Surrogate-model predictions

| compound | space group | system | functional | remark | result |
|---|---|---|---|---|---|
| monoclinic hafnium oxide | - | W_Hf-W_Hf pair | ML-estimated DFT-HSE06 | shallow levels aren't counted | transition level below conduction band (-2/-3) 0.18 eV |
| zinc-blende InP | F-43m | interstitial Na next to interstitial vanadium (V, which isn't a vacancy) | estimated DFT-HSE06 | shallow levels aren't counted | transition level below conduction band (+3/+2) 0.99 eV |
| hexagonal boron nitride | - | Ag_B-Ba_B pair | estimated DFT-HSE06 | shallow levels aren't counted | transition level below conduction band (+2/+1) 5.54 eV |
| ordered Hf0.5Zr0.5O2 | Pc | P_Zr-W_Zr pair, an ordered alloy | surrogate DFT-HSE06 | shallow levels aren't counted | transition level below conduction band (-3/-4) 0.49 eV |